Predictions of a model fitted to DFT for real and hypothetical materials (not first-principles results).

Q: What does ML-r2SCAN+rVV10 with HSE06 band edges give for a titanium-on-gallium substitution in Ba1 Ga2 Se5 Sr1 (space group P2$_1$/c, #14) (remark: further charges may be stable)?
A: The (+/0) thermodynamic transition level above the valence band edge is 1.39 eV.

Q: What does ML-HSE06 hybrid DFT give for a potassium-on-barium substitution in Ba1 O5 Ti2 (space group Pnma, #62) (remark: further charges may be stable)?
A: The (+/0) thermodynamic transition level above the valence band edge is 0.51 eV.